Estimated by a model fitted to DFT

Crystal & Theory & Remark & Work of separation [J/m²] \\
\hline
Y$_{2}$Ti$_{2}$O$_{7}$(100) (Fd-3m)/BaNiF$_{6}$(10-10) (R-3m) interface & ML-predicted r²SCAN+rVV10 & - & 0.98 \\
Co(0001)/BeAl$_{2}$O$_{4}$(101) stack & ML-predicted r²SCAN+rVV10 & this method failed a lab check: a work of adhesion's change between two substrates & 1.38 \\
Pm-3m AuZn(100) on Fm-3m Co2FeAl(110) & ML-predicted r²SCAN+rVV10 & - & 3.07 \\
RhSi(110) (P2$_{1}$3)/NdZn(110) (Pm-3m) interface & ML-predicted r²SCAN+rVV10 & - & 2.83 \\
FeS$_{2}$(100) (Pa-3)/KBr(100) (Fm-3m) interface & ML-predicted r²SCAN+rVV10 & - & 0.25 \\
MoN(10-10) (P6$_{3}$mc)/NbAs(001) (I4$_{1}$md) interface & ML-predicted r²SCAN+rVV10 & - & 4.6 \\
YFeO$_{3}$(001) (Pnma)/GaP(110) (F-43m) interface & ML-predicted r²SCAN+rVV10 & - & 1.67 \\
ZrO$_{2}$(100) (P4$_{2}$/nmc)/CdS(110) (F-43m) interface & ML-predicted r²SCAN+rVV10 & - & 0.7 \\
Co(0001)/B-terminated ZrB$_{2}$(0001) stack & ML-predicted r²SCAN+rVV10 & this method has passed no lab check, and failed one on pairs that react & 5.27 \\
Pm-3m TbMg(100) on P6/mmm LaGa2(0001) & ML-predicted r²SCAN+rVV10 & - & 2.47 \\
Cu$_{2}$CdSnTe$_{4}$(101) (I-42m)/RbSmO$_{2}$(0001) (R-3m) interface & ML-predicted r²SCAN+rVV10 & - & 0.59 \\
Ag$_{3}$Sn(001) (Pmmn)/TiSb$_{2}$(110) (I4/mcm) interface & ML-predicted r²SCAN+rVV10 & - & 1.72 \\
Ga(111) (Cmce)/Fe(110) (Im-3m) interface & ML-predicted r²SCAN+rVV10 & - & 3.4 \\
NbN(10-11) (P-6m2)/SrTiO$_{3}$(100) (Pm-3m) interface & ML-predicted r²SCAN+rVV10 & this method failed a lab check: work of separation & 3.17 \\
Fm-3m Yb(111) on P63mc GaN(0001)A & ML-predicted r²SCAN+rVV10 & this method failed a lab check: work of separation & 3.21 \\
P63/mmc Pt2B(0001) on Pnma NiGe(011) & ML-predicted r²SCAN+rVV10 & - & 2.81 \\
Nb$_{3}$B$_{2}$(111) (P4/mbm)/Pt$_{2}$Si$_{3}$(0001) (P6$_{3}$/mmc) interface & ML-predicted r²SCAN+rVV10 & - & 3.79 \\
P42/mnm TaO2(100) on Cmcm TiSi2(010) & ML-predicted r²SCAN+rVV10 & - & 1.75 \\
V(100) (Im-3m)/Cu(100) (Fm-3m) interface & ML-predicted r²SCAN+rVV10 & - & 3.22 \\
TiSi(110) (Pnma)/ZrW$_{2}$(100) (Fd-3m) interface & ML-predicted r²SCAN+rVV10 & - & 4.24 \\
F-43m ZnS(110) on P-4m2 HgCdTe2(112) [zincblende (110)] & ML-predicted r²SCAN+rVV10 & - & 0.3 \\
ScF$_{3}$(110) (Pm-3m)/LiI(100) (Fm-3m) interface & ML-predicted r²SCAN+rVV10 & - & 0.51 \\
YSi$_{2}$(10-10) (P6/mmm)/FeCo(110) (Pm-3m) interface & ML-predicted r²SCAN+rVV10 & - & 3.39 \\
LaPb$_{3}$(111) (Pm-3m)/Mo$_{3}$Ge(111) (Pm-3n) interface & ML-predicted r²SCAN+rVV10 & - & 2.55 \\